{"compound": "Ti3Si on amorphous SiO2", "method": "ML-r2SCAN", "remark": "a learned potential made the glass", "work per unit area to separate the interface without relaxation [J/m²]": 2.31}